A fitted model's guesses for materials that may not exist (not simulated directly).

* MgHf<sub>3</sub>Ga<sub>8</sub> in P3m1: ML-DFT-r2SCAN formation energy from the elements -0.37 eV per atom
* InAs/In0.125Al0.6875Ga0.1875As on GaAs(001): ML-HSE06 with spin–orbit coupling (remark: this method failed a lab check) conduction band offset ΔE<sub>c</sub> (positive if lower in the first layer) 0.91 eV
* Ir4Ti4Cu in I4/mmm: ML-DFT-r2SCAN bulk modulus K 227 GPa
* V<sub>3</sub>RuIr<sub>2</sub> in P4/mmm: ML-r2SCAN, quasi-harmonic to first order direction-averaged linear expansion coefficient α<sub>L</sub>(300 K) computed with the r2SCAN functional 7.7 ×10⁻⁶ K⁻¹